Calculated results with some random noise added

When the interstitial La atom [+3] in MgO in Fm-3m (rock-salt) is calculated with approximate r2SCAN (remark: In r2SCAN a form with the displaced host atom further from the guest, or the host further rearranged, lies up to 0.9 eV below the lowest compact form; The r2SCAN search in 128 sites also met a path whose top is at only about 2.7 eV), the diffusion barrier (in all three dimensions) is 5.45 eV. We ran approximate r2SCAN on Zr_Ti bound to a nearest-neighbour Ti vacancy in TiN (rock-salt) and found that its migration energy (in all three dimensions) is 4.67 eV. We ran approximate r2SCAN on Sb_i^+3 in SiC (4H) and found that its migration energy (within the (0 0 1) plane) is 3.35 eV. We ran approximate r2SCAN on Ga-site B with an adjacent Ga vacancy with charge -3 in zinc-blende GaP (remark: The lowest form's or the saddle's largest moves, in the smaller cell and then in HSE06, add up to over 0.8 Å, so HSE06's value is less sure) and found that its migration barrier (in all three dimensions) is 3.54 eV. We ran approximate HSE06 on Mo_int [+3] in zinc-blende ZnSe (unpaired electrons: 3) and found that its hopping barrier for long-range diffusion (in all three dimensions) is 1.11 eV. We ran approximate r2SCAN on the +2 state of interstitial Ta in θ-Al2O3 (unpaired electrons: 1) and found that its migration energy (along [0 0 1]) is 2.24 eV. When S migration by the interstitial mechanism in ZrSiO4 in I41/amd (zircon-type, charge -2) is calculated with approximate r2SCAN (remark: In r2SCAN a form with the displaced host atom further from the guest, or the host further rearranged, lies up to 0.7 eV below the lowest compact form), the migration barrier (along [0 0 1]) is 0 eV. When the H interstitial carrying total charge -1 in polar orthorhombic HfO2 is calculated with approximate HSE06, the migration energy (along [1 0 0]) is 0.77 eV.